Read every value below as a machine-learned estimate of what the stated method would give, not as a calculation or measurement. Some random noise has been added.

The estimated HSE06 value of the stepwise interstitial binding energy for interstitial Ru held at the Ge2V cluster in silicon (remark: all defects neutral) is 4.3 eV.
In this work, the separation energy per unit area (after relaxation, impurity kept on the side that minimizes the energy) for Ru(0001) on CrB-type TaB(111) with 11.5 atoms of N per square nanometre where the two meet (remark: this method has passed no lab check, and failed one on pairs that react) at the estimated r2SCAN+rVV10 level is about 1.7 J/m2.
The value we adopt for the estimated r2SCAN work of adhesion (energy per area to part the interface into relaxed surfaces, leaving the impurity where the energy is lower) of Rh(111)/orthorhombic perovskite-type LaScO3(001) with O at a coverage of 1/4 ML between film and substrate (remark: not checked against measurements) is about 1.2 J/m2.
Density functional theory with estimated r2SCAN puts the work of separation after relaxation for the Sn(100)/Si3N4(0001) (β-silicon nitride structure) stack with 3.3e14 S atoms per square centimetre between the layers (remark: not checked against measurements) at 0.54 J/m2.
Density functional theory with estimated HSE06 puts the neutral-pair binding energy for a defect pair in Si with a single Zr interstitial next to Ru substituting for Si at 1.6 eV.
